{"compound": "a-Se0.68Ge0.16Te0.16", "method": "ML-r2SCAN with HSE06's shift", "remark": "a learned potential made the glass; this method failed a lab check", "predicted Tauc gap [eV]": 1.31}
{"compound": "a-Se0.81Te0.13Ge0.06", "method": "ML-r2SCAN with HSE06's shift", "remark": "a learned potential made the glass; this method failed a lab check", "predicted Tauc gap [eV]": 1.21}
{"compound": "a-Hf0.78Si0.15Nb0.07Ox", "method": "ML-r2SCAN with HSE06's shift", "remark": "a learned potential made the glass; this method failed a lab check", "predicted Tauc gap [eV]": 4.65}
{"compound": "a-In0.4P0.25W0.2Sn0.15O2.12", "method": "ML-r2SCAN with HSE06's shift", "remark": "a learned potential made the glass; this method failed a lab check", "predicted Tauc gap [eV]": 4.02}
{"compound": "amorphous hafnium aluminum oxynitride (Hf0.84Al0.16O1.78N0.094)", "method": "ML-r2SCAN with HSE06's shift", "remark": "a learned potential made the glass; this method failed a lab check", "predicted Tauc gap [eV]": 4.76}
{"compound": "amorphous lutetium silicon zirconium oxynitride (Lu0.39Si0.35Zr0.26O1.647N0.105)", "method": "ML-r2SCAN with HSE06's shift", "remark": "a learned potential made the glass; this method failed a lab check", "predicted Tauc gap [eV]": 4.84}
{"compound": "a-Se0.53Te0.26Sb0.21", "method": "ML-r2SCAN with HSE06's shift", "remark": "a learned potential made the glass; this method failed a lab check", "predicted Tauc gap [eV]": 0.90}
{"compound": "amorphous Si37Li24Te39", "method": "ML-r2SCAN with HSE06's shift", "remark": "a learned potential made the glass; this method failed a lab check", "predicted Tauc gap [eV]": 1.46}
{"compound": "a-Nb0.36Bi0.35Ti0.29O2", "method": "ML-r2SCAN with HSE06's shift", "remark": "a learned potential made the glass; this method failed a lab check", "predicted Tauc gap [eV]": 3.79}
{"compound": "a-Sb0.44Ge0.2Se0.2S0.16", "method": "ML-r2SCAN with HSE06's shift", "remark": "a learned potential made the glass; this method failed a lab check", "predicted Tauc gap [eV]": 0.50}
{"compound": "amorphous Si–Al–Ge–O–N (28.1 at.% Si, 7.5 at.% Al, 4 at.% Ge, 30.8 at.% O and 29.6 at.% N)", "method": "ML-r2SCAN with HSE06's shift", "remark": "a learned potential made the glass; this method failed a lab check", "predicted Tauc gap [eV]": 4.67}
{"compound": "amorphous Ta79Ge21 oxide", "method": "ML-r2SCAN with HSE06's shift", "remark": "a learned potential made the glass; this method failed a lab check", "predicted Tauc gap [eV]": 4.80}
{"compound": "a-Te0.67Ta0.33O2.17", "method": "ML-r2SCAN with HSE06's shift", "remark": "a learned potential made the glass; this method failed a lab check", "predicted Tauc gap [eV]": 3.74}
{"compound": "amorphous zirconium strontium oxynitride (Zr0.58Sr0.42O0.663N0.612)", "method": "ML-r2SCAN with HSE06's shift", "remark": "a learned potential made the glass; this method failed a lab check", "predicted Tauc gap [eV]": 3.05}
{"compound": "a-W0.69Ge0.31O2.69", "method": "ML-r2SCAN with HSE06's shift", "remark": "a learned potential made the glass; this method failed a lab check", "predicted Tauc gap [eV]": 4.17}
{"compound": "a-Al0.47Hf0.47Lu0.06O1.73", "method": "ML-r2SCAN with HSE06's shift", "remark": "a learned potential made the glass; this method failed a lab check", "predicted Tauc gap [eV]": 5.73}